About these data: all values are estimated by a machine-learned model of the named method and are neither calculated nor measured. Some random noise has been added.

Property: work of separation; system: the Ir(001)/rutile-type RuO2(110) boundary decorated with C at an areal density of 11.5 nm^-2 (remark: not checked against measurements); ML-r2SCAN value: 2.51 J/m².
Modelling a pair of adjacent defects in silicon comprising one Na atom in place of a host Si atom and substitutional In with ML-HSE06, one finds that the neutral binding energy (referenced to the two isolated neutral defects, positive if pairing is favoured) is about 1.52 eV.
ML-HSE06 | one vanadium atom in an interstitial position adjacent to the P_Hf substitutional defect in monoclinic HfO2 | binding energy (cost of moving the two defects far apart, all species neutral) | 4.08 eV
The ML-r2SCAN number for the interfacial work of separation of the interface between NiAl(110) and Al-ended 211 MAX-type Ti2AlC(0001) containing N at a coverage of 1/4 ML (remark: not checked against measurements) is 1.5 J/m².
If you need the interface segregation energy for Mg at a site normally held by Ge at an interface site in the Y3Si5 (AlB2 type with ordered vacancies)/Ge(110) stack (remark: an idealized interface), ML-r2SCAN gives about -1.59 eV.
